Predictions of a model fitted to DFT for real and hypothetical materials (not simulated directly):

[ML-r²SCAN] In6Ag4Ba (P-6m2): density = 7.94 g/cm^3
[ML-r²SCAN] Ti7Ga2O6 (C2/m): density = 5.38 g/cm^3
[ML-r²SCAN] Sc3AlFe18CoRu24 (P2/m): density = 9.7 g/cm^3
[ML-r²SCAN] AlMoGe (I4mm): density = 7.26 g/cm^3